LaGe2Si in P63/mmc | ML-r2SCAN | formation enthalpy: -0.4 eV atom⁻¹
Al$_2$O$_3$ covered by RhSn | ML-r2SCAN (remark: a learned potential made the glass) | rigid work of separation: 0.5 J m⁻²
Bi2Ti3(AsO4)6 in R3 | ML-r2SCAN | formation enthalpy: -1.8 eV atom⁻¹
Ga(010)/ZrO2-terminated cubic perovskite-structured BaZrO$_3$(001) | ML-r2SCAN+rVV10 with HSE06 band edges | n-type barrier height: 1.5 eV
Ca1 O4 Sc2(130) slab in No. 63 | ML-RPBE | RPBE ΔE$_{ads}$(*H): 1.0 eV
Al1 Cd1 Mg1 P5 Si8 in No. 2 | ML-r2SCANh | static dielectric constant: 13
Ta2Bi2Sb3Rh3O22 in Cmmm | ML-r2SCAN | G: 93 GPa
P-4m2 Ga2AsP(100) [zincblende (110)] on P-3m1 Er2O2Se(0001) | ML-r2SCAN+rVV10 with HSE06 band edges (remark: 4f levels left out) | VBO (Ga$_2$AsP − Er$_2$O$_2$Se): 0.6 eV
Zn(0001) on Ta-ended Ta2B(001) (CuAl2 structure) | ML-r2SCAN+rVV10 (remark: this method failed a lab check) | interfacial cleavage energy: 3.4 J m⁻²
PdSi(101) (Pnma)/ZnS(110) (F-43m) interface | ML-r2SCAN+rVV10 with HSE06 band edges (remark: this method failed a lab check) | n-type barrier height: 1.6 eV
monolayer arsenene/Ru(10-10) | ML-r2SCAN+rVV10 | unrelaxed W$_{sep}$: 3.6 J m⁻²
Nb4Cu8Re9Pt3 in Pm | ML-r2SCAN | K$_0$: 258 GPa